Estimates for ideal, clean interfaces

When P31c Ge3N4(10-10) on F-43m BeTe(110) is calculated with ML-r2SCAN+rVV10, the W_sep is 2.33 J/m².
We ran ML-r2SCAN+rVV10 on a MgSe2 (100)/CaPtO3 (011) stack and found that its W_sep is 1.32 J/m².